Machine-learning estimates, not calculations

[estimated HSE06] 4H-SiC, Cl atom occupying a C site next to an extra, interstitial N atom: binding energy (positive if they attract) (between neutral defects) = 2.24 eV
[ML-estimated HSE06] monoclinic HfO2 (space group P21/c), Ti on the Hf sublattice immediately neighbouring a single Cu interstitial: pair binding energy for a Fermi level at the conduction band's bottom = -0.08 eV